However they are worded, all statements below give machine-learned estimates of the named method's results, not calculations or measurements. Some random noise has been added.

Modelling a substitutional Al atom adjacent to a substitutional Mo atom (Al<sub>Si</sub>–Mo<sub>Si</sub>) in diamond cubic elemental silicon with ML-HSE, one finds that the binding energy of the complex for neutral defects (positive if bound) is 0.1 eV.
If you need the separation energy per unit area (after relaxation, impurity kept on the side that minimizes the energy) for B-ended ZrB₂(0001) covered first with 12.4 C atoms per square nanometre and then with Sn(100) (remark: this method has passed no lab check, and failed one on pairs that react), ML-r²SCAN+rVV10 gives 1.1 J m-2.
What does ML-HSE give for the binding energy of the complex (> 0 is attractive) for neutral defects of a pair made of a phosphorus-site vacancy and a silver atom occupying a gallium lattice site (V_P–Ag_Ga) in 3C-GaP? 2.86 eV.
ML-r²SCAN predicts the bulk-to-interface segregation energy for N at an interstitial site placed at the ScZn₁₂-on-Si(111) interface (remark: an idealized interface) to be -1.5 eV.
Property: association energy for neutral pair from neutral constituents (energy released on pairing); system: the Ni interstitial paired with the Ag interstitial in rutile TiO$_{2}$ (#136); ML-HSE value: 0.2 eV.
With the ML-r²SCAN functional, the interfacial dopant segregation energy for substitutional P on the Si site where Al (fcc) meets SiGe(110) (remark: an idealized interface) works out to -0.87 eV.
Checked the ML-HSE association energy (energy released on pairing) for neutral defects for a nearest-neighbor V(O)–Ti(i) pair in tetragonal tin monoxide and got 0.26 eV.
The ML-HSE value of the pairing energy (energy released on pairing) for neutral pair from neutral constituents for the In–In complex (InGe–InGe) in rutile germanium dioxide is -0.2 eV.
Modelling the Rh(111)-on-ZnO(101̄0) interface carrying S at a dose of 9.9e14 cm^-2 (remark: this method failed a lab check: a work of adhesion's change between two substrates) with ML-r²SCAN+rVV10, one finds that the relaxed film-substrate work of separation is about 0.7 J m-2.
For a system consisting of a monovacancy with three Te substituted in its first shell in diamond cubic Si (Fd$\bar{3}$m, No. 227) with one W atom in an interstitial position attached, the ML-HSE interstitial binding energy (relative to the existing neutral cluster and a distant neutral interstitial, positive if bound) is about 1.03 eV.
Going by ML-HSE, the binding energy (positive if bound) for neutral defects for S on Ge's site next to interstitial Sc in zinc-blende SiGe (F-43m, an ordered alloy) should be 1.6 eV.
For a system consisting of a single O interstitial sitting between the NiP film and the Si(110) surface (remark: an idealized interface), the ML-r²SCAN best-site segregation energy (interface minus semiconductor interior) is -1.02 eV.
